# Predictions of a model fitted to DFT for possibly hypothetical materials (not calculations)

- TiNiMoGe [I-4m2]: ML-DFT-r2SCAN absorption of a small sphere in water (400 to 700 nm) 9.2 μm²/μm³